Surrogate-model predictions

Calculations on interstitial Mo diffusion in 3C-SiC in No. 216 (+3 charge state) with ML-predicted DFT-r2SCAN yield a migration barrier of 2.52 eV.